Estimated by a model fitted to DFT

compound, system, theory, binding energy Eb (energy cost of separating the pair) for Fermi level in the middle of the gap [eV]
rutile germanium oxide, Te_{O}–Clᵢ center, estimated HSE06, 0.52